compound & symmetry & functional & room-temperature resistivity [micro-ohm cm] \\
\hline
Er6V2IrRh3 & P63mc & ML-DFT-r2SCAN & 100 \\
Sm3AlC & Pm-3m & ML-DFT-PBEsol & 93 \\
Y3Ta14Re7B15 & P4/m & ML-DFT-r2SCAN & 44.4 \\
In12Sn2Pd9Ru3 & P-43m & ML-DFT-PBEsol & 19.1 \\
LiCo6Ge6 & P6/mmm & ML-DFT-r2SCAN & 20.2 \\
Y3Al3SiGe4Au & Cmme & ML-DFT-r2SCAN & 30.5 \\
Cu9Ag & Pmmm & ML-DFT-PBEsol & 2.10 \\
Ba4Mg2Pt3Rh & P1 & ML-DFT-r2SCAN & 51 \\